Predictions of a model fitted to DFT for real and hypothetical materials (not calculations)

[ML-r2SCAN+rVV10 with HSE06 band edges] Pn-3m Ag2O(100) on Pm-3m PbTiO3(100): valence offset (film less substrate) = 0.19 eV
[ML-r2SCAN and r2SCAN+rVV10] Ge1 Mg2 Te4 (I-4): electronic permittivity = 7.46
[ML-DFT-HSE06] MnCrO4 (C2/m), (110) surface, from the bulk band edges: ionization energy = 6.67 eV
[ML-DFT-r2SCAN] copper/InGaP2(001) Schottky contact: interface energy = 0.89 J/m²
[ML-DFT-r2SCAN] ordered Cd0.5Zn0.5S2C2N2 (I-4): shear modulus = 4.08 GPa
[ML-r2SCAN+U] Ag1 O13 Sn2 V5 (Pnna): bulk modulus = 119 GPa
[ML-r2SCANh] As2 Bi1 Cs4 Rb1 Si1 (C2/m): static dielectric constant = 10.5
[ML-PBEsol+U] Eu1 Ga4 In2 Ir4 (Imma) (remark: without LO-TO splitting): highest zone-center phonon = 255 cm⁻¹
[ML-DFT-r2SCAN] Mn1 Na1 O2 (102) surface (P21): ionization energy = 3.53 eV
[ML-DFT-HSE06] ordered Mg0.25Zn0.75Te (100) surface (P-43m), from the bulk band edges: ionization energy = 5.69 eV
[ML-r2SCAN+rVV10] Al31 P24 Rh1 Sb8 (R3m): shear modulus = 43.1 GPa
[ML-DFT-r2SCAN] Al5 Ge8 Pt8 Ti25 Zn2 (Cm): formation energy = -0.74 eV per atom
[ML-DFT-r2SCAN] Ga1 Mg1 Rh4 Sc1 (Fm-3m): plasma frequency = 5.21 eV
[ML-DFT-r2SCAN] F13 Li1 Sb4 (Pm): static dielectric constant = 13.3
[ML-r2SCAN with HSE06 band edges] Pd2B on AlAs(110) (remark: this method failed a lab check): electron barrier = 0.92 eV
[ML-DFT-r2SCAN] Cr3 Mn2 V3 (11-1) surface (C2/m): work function = 3.81 eV
[ML-r2SCAN+rVV10] glassy hafnium aluminum yttrium silicon oxide (Al/(Hf+Al+Y+Si) = 0.27, Y/(Hf+Al+Y+Si) = 0.26, Si/(Hf+Al+Y+Si) = 0.18) (remark: a learned potential made the glass): Young's modulus = 121 GPa
[ML-r2SCAN+rVV10] 1L-TiS3/PtTe: unrelaxed work of separation = 0.34 J/m²
[ML-r2SCAN+rVV10] Al3(PS4)2F3·7H2O (P-1): bulk modulus = 22.1 GPa
[ML-r2SCAN+rVV10] sodium fluoride (001)–titanium aluminide (101) interface (remark: this method failed a lab check): work of separation = 0.44 J/m²
[ML-DFT-r2SCAN] glassy silicon lanthanum oxide (Si0.85La0.15O1.925) (remark: a learned potential made the glass): formation energy = -3.03 eV/atom
[ML-DFT-HSE06] Mo1 N2 (Fd-3m), nitrogen-site vacancy (remark: further charges may be stable): transition level above valence band (+1/0) = 1.08 eV
[ML-DFT-r2SCAN] amorphous Al45Sr33Sc22 oxide (remark: a learned potential made the glass): formation energy = -3.27 eV/atom
[ML-DFT-HSE06] Cu2TeSe (R3m): predicted band gap = 0.00 eV